Estimated by a model fitted to DFT

At the surrogate hybrid DFT (HSE06) level, Lu on Y's site next to Sn on Y's site in cubic Y2O3 (space group Ia-3) shows a binding energy Eb for neutral pair from neutral constituents (energy cost of separating the pair) of 0.08 eV.

At the ML-estimated hybrid DFT (HSE06) level, Re on B's site next to Zn on B's site in cubic BAs (space group F-43m) shows a binding energy Eb for Re_{B}^{+} + Zn_{B}^{-} -> (Re_{B}–Zn_{B})^{0} (energy cost of separating the pair) of 0.59 eV.

At the ML-hybrid DFT (HSE06) level, As on O's site next to interstitial O in α-quartz SiO2 (space group P3221) shows a binding energy Eb for As_{O}^{-} + O_{i}^{0} -> (As_{O}–O_{i})^{-} (energy cost of separating the pair) of 3.5 eV.

At the ML-estimated hybrid DFT (HSE06) level, the Ca-Ti pair (CaMg–TiMg) in periclase (MgO) shows a binding energy Eb for Ca_{Mg}^{0} + Ti_{Mg}^{0} -> (Ca_{Mg}–Ti_{Mg})^{0} (energy cost of separating the pair) of 0.11 eV.

At the ML-hybrid DFT (HSE06) level, the F-Te pair (FO–TeO) in β-Ga2O3 shows a binding energy Eb for n-type limit, EF = Ec (energy cost of separating the pair) of 0.3 eV.

At the ML-hybrid DFT (HSE06) level, the Mo-H pair (Mo_{Al}–H_{i}) in wurtzite AlN (space group P6_3mc, No. 186) shows a binding energy Eb for Mo_{Al}^{2+} + H_{i}^{+} -> (Mo_{Al}–H_{i})^{3+} (energy cost of separating the pair) of -1.06 eV.

At the ML-hybrid DFT (HSE06) level, the Ti-vacancy pair (TiZn–VZn) in monoclinic InGaZnO4 (space group P2/m, No. 10) (an ordered alloy) shows a binding energy Eb for Ti_{Zn}^{2+} + V_{Zn}^{0} -> (Ti_{Zn}–V_{Zn})^{2+} (energy cost of separating the pair) of 0.56 eV.

According to ML-hybrid DFT (HSE06), Lu on C's site next to Sn on C's site in 3C-SiC (space group F-43m) has a binding energy Eb for Lu_{C}^{2+} + Sn_{C}^{+} -> (Lu_{C}–Sn_{C})^{3+} (energy cost of separating the pair) of 0.77 eV.

At the ML-hybrid DFT (HSE06) level, the Re-Li pair (Re_{B}–Li_{i}) in c-BN shows a binding energy Eb for neutral pair from neutral constituents (energy cost of separating the pair) of 2.78 eV.

According to ML-predicted hybrid DFT (HSE06), a complex of an interstitial O atom and an interstitial vanadium atom in diamond cubic Si (space group Fd-3m, No. 227) has a binding energy Eb for neutral pair from neutral constituents (energy cost of separating the pair) of 0.66 eV.

At the ML-hybrid DFT (HSE06) level, the P-Ta pair (PS–TaW) in 2H-WS2 shows a binding energy Eb for P_{S}^{0} + Ta_{W}^{-} + h⁺ -> (P_{S}–Ta_{W})^{0} (energy cost of separating the pair) of 0.21 eV.

According to ML-estimated hybrid DFT (HSE06), the Mg-vacancy pair (MgHf–VHf) in monoclinic HfZrO4 (space group Pc, No. 7) (an ordered alloy) has a binding energy Eb for Mg_{Hf}^{2-} + V_{Hf}^{4-} -> (Mg_{Hf}–V_{Hf})^{6-} (energy cost of separating the pair) of -0.9 eV.

At the ML-predicted hybrid DFT (HSE06) level, F on O's site next to Ge on Zn's site in wurtzite ZnO (space group P63mc) shows a binding energy Eb for F_{O}^{+} + Ge_{Zn}^{2+} -> (F_{O}–Ge_{Zn})^{3+} (energy cost of separating the pair) of -1.32 eV.

According to ML-estimated hybrid DFT (HSE06), the C-W pair (CGa–WIn) in CuAu-I ordered InGaAs2 (an ordered alloy) has a binding energy Eb for n-type limit, EF = Ec (energy cost of separating the pair) of -0.08 eV.

At the estimated hybrid DFT (HSE06) level, the Pd-vacancy pair (PdGe–VGe) in zinc-blende SiGe (an ordered alloy) shows a binding energy Eb for Pd_{Ge}^{-} + V_{Ge}^{-} -> (Pd_{Ge}–V_{Ge})^{2-} (energy cost of separating the pair) of 1.07 eV.

At the ML-predicted hybrid DFT (HSE06) level, the B-Zn pair (BGe–ZnGe) in alpha-Ge shows a binding energy Eb for B_{Ge}^{-} + Zn_{Ge}^{2-} -> (B_{Ge}–Zn_{Ge})^{3-} (energy cost of separating the pair) of -0.6 eV.